Machine-learning estimates for known or invented materials (not calculations).

With ML-HSE06 hybrid DFT, we obtain for CAsOF7 in P21/m a clamped-ion dielectric permittivity ε(∞) of 1.89.

Calculations on CuOCN in P1 with ML-r2SCAN meta-GGA yield a r2SCAN electronic dielectric constant of 3.74.

With ML-HSE06 hybrid DFT, we obtain for MgGe(NbO4)2 in C2/m a clamped-ion dielectric permittivity ε(∞) of 4.14.

Calculations on BeHf(SO4)3 in R3c with ML-HSE06 hybrid DFT yield a clamped-ion dielectric permittivity ε(∞) of 2.39.

With ML-HSE06, on the structure from r2SCAN+rVV10, we obtain for YGaTe3 in Cmc21 a HSE06 electronic dielectric constant of 8.1.

With ML-r2SCAN meta-GGA, we obtain for K3HgAs2PSe4 in P21/c a r2SCAN electronic dielectric constant of 5.33.

With ML-HSE06 hybrid DFT, we obtain for Cu3Mn3O8 in P1 a clamped-ion dielectric permittivity ε(∞) of 7.78.

Calculations on wurtzite-stannite Ag2ZnGeS4 with ML-r2SCAN meta-GGA yield a clamped-ion dielectric permittivity ε(∞) of 6.31.

With ML-r2SCAN+U and HSE06, we obtain for HgNi4O5 in R-3 a clamped-ion dielectric permittivity ε(∞) of 5.68.

With ML-r2SCAN meta-GGA, we obtain for Ca3Hf2ZrN6 in C2/m a clamped-ion dielectric permittivity ε(∞) of 8.2.

With ML-r2SCAN meta-GGA, we obtain for Cs3Na3BClF12 in P213 a clamped-ion dielectric permittivity ε(∞) of 2.06.

Calculations on Na2O2 in P63/mmc with ML-r2SCAN meta-GGA yield a r2SCAN electronic dielectric constant of 2.47.